Q: What does ML-r²SCAN give for trigonal Sn3Mn2Rh (11-20) (space group P-3m1)?
A: The work function is 4.33 eV.

Task: estimate the ML-r²SCAN result for triclinic AlNb3O6 (11-2) (space group P-1).
Answer: work function 4.01 eV

Q: What does ML-r²SCAN give for tetragonal LiNi2P2 (100) (space group I4/mmm)?
A: The work function is 4.54 eV.

Task: estimate the ML-r²SCAN result for the (611) surface of SrY12Ni6 (space group Im-3).
Answer: work function 3.02 eV